formula	symmetry	functional	plasma frequency [eV]
Sc₂MnSi₂	P4/mbm, no. 127	ML-r2SCAN	2.47